Formula & Space group & Functional & Fröhlich α (electrons) \\
\hline
SrSe & F4̄3m & ML-r2SCAN+rVV10 and r2SCAN & 1.49 \\
Mg₃PtS₄ & Pbca & ML-r2SCAN & 1.16 \\
Y₂Br₃ & C2/m & ML-r2SCAN+rVV10 and r2SCAN & 1.39 \\
AlAsS₃ & P2₁/c & ML-r2SCAN+rVV10 and r2SCAN & 1.23 \\